Surrogate-model predictions

ML-predicted r2SCAN gives interstitial Fe atoms in the 0 charge state in quartz-type GeO2 a rate-limiting migration barrier of 0.37 eV.

ML-r2SCAN gives the interstitial Ag atom in charge state +2 in β-Ga2O3 a kinetic barrier to long-range diffusion of 0.3 eV.

surrogate HSE06 gives an interstitial Cu atom adjacent to interstitial Cu in α-Al2O3 (remark: shallow levels aren't counted) a transition level above valence band (+4/+3) of 2.1 eV.

ML-estimated HSE06 gives As at a site normally held by N immediately neighbouring one Zr atom in place of a host Al atom in wurtzite AlN a defect-pair binding energy for As_N(+2) + Zr_Al(+1) → As_N–Zr_Al(+3) of -0.68 eV.

ML-predicted HSE06 predicts that one C atom in an interstitial position with an interstitial Li atom as its nearest neighbour in bulk hexagonal BN has a binding energy (positive if they attract) (Fermi level at the valence band's top) of -1.18 eV.

ML-HSE06 predicts that a nearest-neighbor pair of a Si_In substitution and La on the In site in In0.5Ga0.5As, with In and Ga in alternate (001) planes (the real alloy is mostly random) has a binding energy (positive if they attract) (between neutral defects) of 0.12 eV.

estimated HSE06 predicts that a single Cl atom replacing Se and one C atom in place of a host Se atom on neighbouring sites in 2H-WSe2 in P63/mmc has a neutral binding energy of 1.4 eV.

ML-HSE06 predicts that a F interstitial beside K replacing a Ge atom in alpha-Ge (remark: shallow levels aren't counted) has a transition level above valence band (0/-1) of 0.47 eV.

ML-HSE06 predicts that a nearest-neighbor pair of Mg replacing a Sn atom and Ca at a Sn site in cassiterite (SnO2) (remark: shallow levels aren't counted) has a -3/-4 thermodynamic level (from VBM) of 2.7 eV.

ML-HSE06 gives a nearest-neighbor pair of phosphorus replacing a silicon atom and carbon on the silicon site in c-Si an energy lowering upon pairing, C_Si(0) + P_Si(+1) + 2 e⁻ → C_Si–P_Si(-1) of 0.17 eV.

estimated HSE06 gives the Ni interstitial and an interstitial H atom side by side in monoclinic HfO2 a reaction energy gain for H_i(+1) + Ni_i(0) → H_i–Ni_i(+1) of 0.34 eV.

estimated r2SCAN predicts that Sn migration by the interstitial mechanism in YOF in R-3m (rhombohedral, charge 0) has a migration barrier of 1.58 eV.

ML-r2SCAN gives Ge(i) [0] in LaAlO3 in R-3c (rhombohedral) a rate-limiting migration barrier of 1.06 eV.

ML-estimated r2SCAN gives the 0 state of interstitial Ar in HfSiO4 (zircon-type) an energy barrier for diffusion (excluding formation) of 0.19 eV.

ML-HSE06 gives Be at a site normally held by Si adjacent to a single Se atom replacing C in 4H-SiC (remark: shallow levels aren't counted) a ε(+1/0) referenced to the valence band edge of 0.05 eV.

surrogate HSE06 gives interstitial Co next to interstitial F in wurtzite GaN in P63mc (remark: shallow levels aren't counted) a position of the +2/+1 level above the VBM of 0.61 eV.